Surrogate-model predictions

compound  theory  work of separation [J/m²]
P63/mmc rhenium (0001)/P63/mcm Zr5Al3C (10-10) interface  ML-estimated r2SCAN+rVV10  4.08